Learned estimates of DFT results (not simulated directly)

crystal	space group	system	functional	remark	result
actinium neptunium oxide (AcNpO4)	No. 15	N_O	ML-PBE0	further charges may be stable	transition level above valence band (+1/0) 1.3 eV
K2Te2O7	No. 74	-	ML-r2SCANh	-	electronic permittivity 3.3
Fe4GaSiC2	No. 187	neutral Va_Fe, Fe-rich conditions	ML-r²SCAN	-	formation energy 1.2 eV
iron iridium boride (Fe4Ir3B2)	No. 123	single Ir ↔ Fe site swap, charge: 0	ML-r²SCAN	-	energy to exchange two nearby atoms 0.5 eV
Gd3Ho2Mn3Ge2B7	No. 11	-	ML-r²SCAN	4f levels left out	predicted band gap 0.0 eV
cubic Mg3P2	-	H_i, in the growth environment that most promotes this defect	ML-r2SCAN with HSE06 band edges	further charges may be stable	formation energy with Fermi level in mid gap 1.4 eV
CaTm5MgS8	P42/mmc	Mg migration by the interstitial mechanism, path: the easiest	ML-r2SCAN on a learned potential's paths	-	migration barrier 0.7 eV
LaNdScTlO6 (22-1) surface	No. 1	from the bulk band edges	ML-r²SCAN	4f levels left out	ionization energy 6.1 eV